Surrogate-model predictions

When Ta migration by the vacancy mechanism in SiC [F-43m] (3C, on C's site, paired with a vacancy of C, charge -2) is calculated with ML-r2SCAN, the migration barrier is 4.6 eV.